Predictions of a model fitted to DFT for real and hypothetical materials:

| Crystal | Space group | Functional | Hole mass [m_e] |
|---|---|---|---|
| C11H12N2OS | P-1, No. 2 | ML-r2SCAN+rVV10 | 8.0 |
| AgCrTiS4 | P2/m | ML-r²SCAN | 0.45 |
| Rb2Nb3O5Br7 | C2/c | ML-r²SCAN | 3.3 |
| BaAc2TcO6 | P21/c, No. 14 | ML-r²SCAN | 6.0 |
| FrAc6TlPtI12 | C2/m, No. 12 | ML-r2SCAN+rVV10 | 2.72 |
| K2U2VSe6 | C2/m, No. 12 | ML-r2SCAN+rVV10 | 4.3 |
| Ag2Ni3(V2O7)2 | P-1 | ML-r2SCAN+U | 8.8 |
| CoFeO3 | C2/c, No. 15 | ML-r²SCAN | 3.06 |
| BiZn6IO12 | R-3, No. 148 | ML-r2SCAN+rVV10 | 3.18 |
| Pb2RhF7 | P21/c, No. 14 | ML-r²SCAN | 10.4 |
| CrMo3O12 | P1, No. 1 | ML-r²SCAN | 5.4 |
| Cs2Ga2Cu2At5F5 | P3, No. 143 | ML-r2SCAN+rVV10 | 2.37 |
| Ca2Sb4SiS10 | P42/mbc, No. 135 | ML-r2SCAN+rVV10 | 0.98 |
| SmFeSi2O7 | P21/c, No. 14 | ML-r2SCAN+U | 10.7 |
| NaSr3NpO6 | I-43m | ML-r²SCAN | 21.9 |
| Sr2VSeO6 | C2/m | ML-r2SCAN+U | 3.5 |